ML-r2SCAN meta-GGA gives the (001) surface of TiRh2Si2 in Pnma a work function of 4.4 eV.

ML-r2SCAN meta-GGA predicts that BeVCo2B4 in P21/m has a ρ(300 K) of 23 μΩ·cm.

ML-r2SCAN meta-GGA gives the (0 0 1) surface of RhAgZn6 in Pmm2 a work function of 4.4 eV.

ML-r2SCAN+rVV10 predicts that a neutral Ra vacancy (V(Ra)) in RaCd2P2 in R3m (under radium-rich conditions) has a ΔEf of 4.4 eV.

ML-r2SCAN with HSE06 band edges gives substitutional Al on the Si site (Al(Si)) in Rb6Si2O7 in P21/c (optimal growth conditions for forming the defect) (remark: further charges may be stable) a formation energy (EF = Eg/2) of 0.1 eV.

ML-r2SCAN meta-GGA predicts that the (1 1 0) surface of RuRh5Pt6 in Immm has a work function of 5.1 eV.

ML-r2SCAN meta-GGA gives PtZn on amorphous HfO2 (remark: a learned potential made the glass; this method failed a lab check) an EWF of 4.2 eV.

ML-r2SCAN+rVV10 gives amorphous Ge5Sb9Te86 (remark: a learned potential made the glass) a material density of 5.7 g/cc.

ML-r2SCAN meta-GGA predicts that the (1 0 0) surface of Be2Si3O8 in C2/m has an ionization potential of 7.1 eV.

ML-r2SCAN+rVV10 gives the (40-1) surface of LaAu2Cd2 in C2/m a work function of 3.7 eV.

ML-r2SCAN+rVV10 gives Tm3PtAg2 in P-3m1 an E_f of -0.7 eV per atom.

ML-r2SCAN meta-GGA predicts that the (011) surface of Cs2PdS2 in Immm has an ionization potential of 2.7 eV.

ML-r2SCAN with HSE06 band edges gives substitutional Mg on the Dy site (Mg(Dy)) in DyMoO4F in P21/c (remark: further charges may be stable; 4f levels left out) a trap level Et − Ev (0/-) of 1.5 eV.

ML-r2SCAN with hybrid band edges gives amorphous La0.6Si0.4O1.46N0.16 on monolayer MoTe2 (remark: a learned potential made the glass; this method failed a lab check) a conduction-edge offset (insulator minus the semiconductor) of 2.8 eV.

ML-r2SCAN meta-GGA predicts that HfPd3Zn2 in P-3m1 has an unscreened plasma frequency of 4.6 eV.

ML-r2SCAN+U gives GaCr12Rh7O48 in R3 a modulus of rigidity of 32 GPa.

ML-r2SCAN with HSE06 band edges gives RuO2 on ZnO(0001) (remark: this method failed a lab check) an n-type Schottky barrier height of 1.0 eV.

ML-r2SCAN meta-GGA gives non-crystalline Si0.64Al0.27Ti0.09O1.86 (remark: a learned potential made the glass) an energy of formation of -3.0 eV per atom.

ML-r2SCAN+rVV10 with HSE06 band edges gives Au (111) [Fm-3m]/AlN (11-20) [P63mc] (remark: this method failed a lab check) an n-type Schottky barrier height of 3.1 eV.

ML-r2SCAN+rVV10 with HSE06 band edges gives Immm Na2PtO2(001) on P42/nmc HfO2(100) a ΔEv (film relative to the substrate) of 2.0 eV.

an ML model of a dielectric-dependent hybrid with spin–orbit coupling gives the Pb0.5Sr0.5HfO3/BaGe0.5Sn0.5O3 heterojunction, strained to SrTiO3 (001) (remark: this method failed a lab check) a ΔEv (first layer relative to the second layer) of 1.2 eV.

an ML model of the study of a defect (r2SCAN+rVV10, against HSE06's band edges) gives a Na interstitial (Na(i)) in AgCuSiSe3 in Cc (remark: further charges may be stable) a defect formation energy at mid-gap under the most favorable growth conditions of 1.5 eV.

ML-HSE06 with spin–orbit coupling gives the Al0.75In0.25N/Ga0.875Al0.125N heterojunction, strained to In0.25Ga0.75N (0001) (remark: this method failed a lab check) a ΔEc (second layer relative to the first layer) of -0.1 eV.

an ML model of the study of a defect (r2SCAN, against HSE06's band edges) predicts that O vacancy in Lu2Ge2O7 in C2/m (remark: further charges may be stable) has a defect formation energy at mid-gap under the most favorable growth conditions of 0.6 eV.